| compound | theory | energy per unit interface area [J/m²] |
|---|---|---|
| ZrIr3/ZnO (000-1) metal-semiconductor junction | ML-DFT-r2SCAN | -0.44 |
| TiCu/InAlAs2 (001) metal-semiconductor junction | ML-DFT-r2SCAN | -0.12 |
| V3Sn on Si(110) | ML-DFT-r2SCAN | 0.26 |
| Pd3Sn/GaAs (100) metal-semiconductor junction | ML-DFT-r2SCAN | 0.64 |
| RhGe/AlN (0001) metal-semiconductor junction | ML-DFT-r2SCAN | 2.20 |
| TiGa3 on Ge(001) | ML-DFT-r2SCAN | 1.05 |
| MgPd/CdTe (110) metal-semiconductor junction | ML-DFT-r2SCAN | 0.43 |
| NbB/CdSe (0001) metal-semiconductor junction | ML-DFT-r2SCAN | 1.21 |
| TaB/Si (111) metal-semiconductor junction | ML-DFT-r2SCAN | 1.83 |
| NiSi2/6H-SiC (0001) metal-semiconductor junction | ML-DFT-r2SCAN | 1.57 |
| AuSn on AlP(001) | ML-DFT-r2SCAN | 0.81 |
| HfSi/AlN (10-10) metal-semiconductor junction | ML-DFT-r2SCAN | 2.28 |